## VAlP [P-62m]
ML-r²SCAN results
visible transmittance T_vis at a film thickness of 10 nm: 23.2 %

## Mg5PtY4Zn6 [#8]
ML-r²SCAN results
visible transmittance T_vis at a film thickness of 10 nm: 27.5 %